Estimates for ideal, clean interfaces

We ran ML-predicted r²SCAN+rVV10 on an I41/a BaMoO4(101)/I-42d CuAlTe2(110) stack and found that its ideal work of separation is 0.29 J m-2. We ran ML-predicted r²SCAN+rVV10 on Pm-3m TbHg(110) on P6/mmm BaAg5(11-21) and found that its ideal work of separation is 1.8 J m-2. We ran ML-predicted r²SCAN+rVV10 on a film of Rh(111) on YB6(111) (calcium hexaboride type) (remark: this method has passed no lab check, and failed one on pairs that react) and found that its ideal work of separation is 3.69 J m-2. When an I4/mcm Fe2B(101)/P21/c BaO2H2(001) stack is calculated with ML-predicted r²SCAN+rVV10 (remark: this method failed a lab check: work of separation), the ideal work of separation is 0.94 J m-2. When Im-3m Na(110) on P-6m2 MoC(10-10) is calculated with ML-predicted r²SCAN+rVV10, the ideal work of separation is 1.83 J m-2. When a film of TiAl(101) on In2O3(11−20) (corundum structure) is calculated with ML-predicted r²SCAN+rVV10 (remark: this method failed a lab check: a work of adhesion's change between two substrates), the ideal work of separation is 3.26 J m-2. We ran ML-predicted r²SCAN+rVV10 on a Pa-3 PtP2(100)/I4mm Pb2ZrTiO6(110) [perovskite (100)] stack and found that its ideal work of separation is 1.3 J m-2. We ran ML-predicted r²SCAN+rVV10 on a P6/mmm NbB2(0001)/I4/mcm Ta2Ni(101) stack and found that its ideal work of separation is 5.24 J m-2. When a Fd-3m LaRu2(111)/Pm-3m NbRh3(110) stack is calculated with ML-predicted r²SCAN+rVV10, the ideal work of separation is 3.48 J m-2. We ran ML-predicted r²SCAN+rVV10 on a P-3m1 SiTe2(0001)/Pnma Ni2Si(001) stack and found that its ideal work of separation is 1.58 J m-2. We ran ML-predicted r²SCAN+rVV10 on a Pnma NiSi(111)/Im-3m V(110) stack and found that its ideal work of separation is 5.06 J m-2. We ran ML-predicted r²SCAN+rVV10 on a Pnma LaScO3(100)/Cmc21 HfGeTe4(010) stack and found that its ideal work of separation is 0.42 J m-2. We ran ML-predicted r²SCAN+rVV10 on a R-3m Sr2NBr(10-14)/I-42d AgGaTe2(110) stack and found that its ideal work of separation is 0.68 J m-2. When a Fm-3m ZrN(100)/P63/mmc C(0001) stack is calculated with ML-predicted r²SCAN+rVV10, the ideal work of separation is 0.84 J m-2. We ran ML-predicted r²SCAN+rVV10 on Fddd TiSi2(111) on Fm-3m HoS(100) and found that its ideal work of separation is 1.37 J m-2. When an Ibam V6Si5(110)/Pnma Mg2SiO4(100) stack is calculated with ML-predicted r²SCAN+rVV10 (remark: this method failed a lab check: work of separation), the ideal work of separation is 0.77 J m-2. We ran ML-predicted r²SCAN+rVV10 on Im-3m W(110) on P63mc BeO(11-20) (remark: this method failed a lab check: work of separation) and found that its ideal work of separation is 1.23 J m-2. We ran ML-predicted r²SCAN+rVV10 on a P3112 V6C5(0001)/Pm-3m SmRh(110) stack and found that its ideal work of separation is 3.8 J m-2. We ran ML-predicted r²SCAN+rVV10 on a P-6m2 LiPd(10-10)/Pnma YScO3(100) stack (remark: this method failed a lab check: work of separation) and found that its ideal work of separation is 1.58 J m-2. When an Immm CsO(011)/R-3m RbHoSe2(10-11) stack is calculated with ML-predicted r²SCAN+rVV10, the ideal work of separation is 0.42 J m-2. We ran ML-predicted r²SCAN+rVV10 on a P21/c MoO2(100)/P4/mmm FePt(100) stack and found that its ideal work of separation is 2.26 J m-2. When P21/m MoTe2(001) on Im-3m Nb(110) is calculated with ML-predicted r²SCAN+rVV10, the ideal work of separation is 1.76 J m-2. We ran ML-predicted r²SCAN+rVV10 on a Pm-3m YZn(110)/Cmc21 Zn2PN3(100) stack (remark: this method failed a lab check: work of separation) and found that its ideal work of separation is 1.86 J m-2. We ran ML-predicted r²SCAN+rVV10 on Fd-3m YRh2(110) on P42/nmc HfO2(100) (remark: this method failed a lab check: work of separation) and found that its ideal work of separation is 2.27 J m-2.